Estimates from a network trained on simulations for real and hypothetical materials

ML-HSE06 hybrid DFT run on TiPd₂O₆ in P3̄1m finished: estimated band-gap energy = 2.26 eV
ML-r2SCAN+rVV10 run on Na₂Mg₂SbP in P2₁3 finished: hole eff. mass = 1.00 m_0
ML-r2SCAN+rVV10 run on LaPr₃SbTe₃ in P6₃/mmc finished: bulk modulus = 62 GPa
ML-r2SCAN+D3 run on glassy Si–As–S (28 at.% Si, 33 at.% As and 39 at.% S) (remark: a learned potential made the glass) finished: estimated bandgap without tail states = 2.10 eV
ML-r2SCAN+rVV10 with HSE06 band edges run on tetragonal BaWO₄(001)/cubic LiCl(100) heterointerface finished: barrier height for holes going from BaWO₄ to LiCl = -0.61 eV
ML-HSE06 hybrid DFT run on ordered ZnSe₀.₅S₀.₅ in P3m1, magnesium replacing zinc (Mg_Zn) (remark: further charges may be stable) finished: (0/+1) level relative to the valence band maximum = 0.01 eV
ML-r2SCAN+rVV10 on a learned potential's paths run on calcium telluride in Fm3̄m, tellurium diffusing interstitially, path: the easiest finished: diffusion energy barrier = 0.08 eV
ML-r2SCAN+rVV10 with HSE06 band edges run on fcc Rh(110)/cubic TiNiSn(100) contact (remark: this method failed a lab check) finished: electron Schottky barrier = 0.18 eV
ML-r2SCAN meta-GGA run on Co₂Rh in C2/m, (1 0 1) face finished: vacuum work function = 4.90 eV
ML-r2SCAN meta-GGA run on Li5PdZn in R3m finished: plasma frequency ωp = 5.87 eV
ML-r2SCAN+rVV10 run on AlGa₂H₃F₁₂ in P1̄ finished: formation enthalpy = -2.71 eV atom⁻¹
ML-r2SCAN+rVV10 with HSE06 band edges run on fcc Au(111)/cubic SrTiO₃(100) contact, coincidence cell 2 (remark: this method failed a lab check) finished: electron Schottky barrier = 0.66 eV